Approximate values from a learned model for possibly hypothetical materials (not first-principles results)

Formula; Theory; Remark; Density ρ [g/cm³]
amorphous La-Zr-Si-O-N (cation ratio La:Zr:Si = 51:40:9, N/(N+O) = 0.43); ML-r²SCAN+rVV10; a learned potential made the glass; 5.74
amorphous Mo–Nb (56 at.% Mo and 44 at.% Nb); ML-r²SCAN; a learned potential made the glass; 9.15
amorphous Zn-Ga-In-O (cation ratio Zn:Ga:In = 72:21:7); ML-r²SCAN+rVV10; a learned potential made the glass; 5.55
amorphous SiHfTaOx (Si:Hf:Ta = 51:31:18); ML-r²SCAN+rVV10; a learned potential made the glass; 5.15
amorphous Hf85Lu15 oxide; ML-r²SCAN+rVV10; a learned potential made the glass; 9.48
amorphous ZnScOx (Zn:Sc = 53:47); ML-r²SCAN+rVV10; a learned potential made the glass; 4.68
amorphous Zr73Ni27 oxide; ML-r²SCAN+rVV10; a learned potential made the glass; 5.60
amorphous Fe–Ta–B (78 at.% Fe, 15 at.% Ta and 7 at.% B); ML-r²SCAN; a learned potential made the glass; 9.63
amorphous Hf70Si30 oxynitride with 67% N; ML-r²SCAN+rVV10; a learned potential made the glass; 8.30
amorphous Ni–Nb–B (73 at.% Ni, 14 at.% Nb and 13 at.% B); ML-r²SCAN; a learned potential made the glass; 8.70
amorphous Bi–P (71 at.% Bi and 29 at.% P); ML-r²SCAN; a learned potential made the glass; 7.22
amorphous Si-Hf-B-O-N (cation ratio Si:Hf:B = 74:18:8, N/(N+O) = 0.3); ML-r²SCAN+rVV10; a learned potential made the glass; 3.73
amorphous Si49Se34Te17; ML-r²SCAN+rVV10; a learned potential made the glass; 3.51
amorphous Sn63Ga30Mg7 oxide; ML-r²SCAN+rVV10; a learned potential made the glass; 6.12
amorphous La–Sn–Ge–Te (15 at.% La, 14 at.% Sn, 28 at.% Ge and 43 at.% Te); ML-r²SCAN+rVV10; a learned potential made the glass; 5.77
amorphous silicon titanium oxide (Ti/(Si+Ti) = 0.46); ML-r²SCAN+rVV10; a learned potential made the glass; 2.80
amorphous SiZnOx (Si:Zn = 56:44); ML-r²SCAN+rVV10; a learned potential made the glass; 3.36
amorphous CoBC (atomic ratio Co:B:C = 60:30:10); ML-r²SCAN; a learned potential made the glass; 7.71
amorphous Ge–Te–Se (3 at.% Ge, 85 at.% Te and 12 at.% Se); ML-r²SCAN+rVV10; a learned potential made the glass; 5.58
amorphous Fe–Ti–P (44 at.% Fe, 37 at.% Ti and 19 at.% P); ML-r²SCAN; a learned potential made the glass; 5.86
amorphous WBYOx (W:B:Y = 51:41:8); ML-r²SCAN+rVV10; a learned potential made the glass; 4.50
amorphous GeAlOx (Ge:Al = 57:43); ML-r²SCAN+rVV10; a learned potential made the glass; 3.79
amorphous Zn82La18 oxide; ML-r²SCAN+rVV10; a learned potential made the glass; 5.77
amorphous Ca64Co36 oxide; ML-r²SCAN+rVV10; a learned potential made the glass; 3.81
amorphous AlSiZrOx (Al:Si:Zr = 43:42:15); ML-r²SCAN+rVV10; a learned potential made the glass; 3.08
amorphous BiTaAlOx (Bi:Ta:Al = 72:24:4); ML-r²SCAN+rVV10; a learned potential made the glass; 8.34
amorphous Hf59Ga41 oxynitride with 41% N; ML-r²SCAN+rVV10; a learned potential made the glass; 8.29
amorphous Hf51Zr37Si12 oxide; ML-r²SCAN+rVV10; a learned potential made the glass; 7.16
amorphous As–Sb–Te–Se (22 at.% As, 6 at.% Sb, 26 at.% Te and 46 at.% Se); ML-r²SCAN+rVV10; a learned potential made the glass; 4.94
amorphous ZrZnYLaOx (Zr:Zn:Y:La = 59:24:10:7); ML-r²SCAN+rVV10; a learned potential made the glass; 5.57
amorphous Zr47Hf36Nb17 oxide; ML-r²SCAN+rVV10; a learned potential made the glass; 6.76
amorphous Zr-Si-Sc-O-N (cation ratio Zr:Si:Sc = 74:14:12, N/(N+O) = 0.18); ML-r²SCAN+rVV10; a learned potential made the glass; 4.99